Surrogate-model predictions

At the estimated r2SCAN+rVV10 level, P63/mmc Tl(10-10) on P4/mmm FePt(101) shows an ideal work of separation (W_sep) of 1.99 J/m².
According to estimated r2SCAN+rVV10, Au (110) covered by Mo5Ge3 (110) has an ideal work of separation (W_sep) of 3.07 J/m².
According to estimated r2SCAN+rVV10, tetragonal MoO2 (100) covered by ScB12 (110) has an ideal work of separation (W_sep) of 2.65 J/m².
According to estimated r2SCAN+rVV10, P42/mnm RuO2(101) on P21 Te2O5(001) (remark: this method failed a lab check: work of separation) has an ideal work of separation (W_sep) of 1.31 J/m².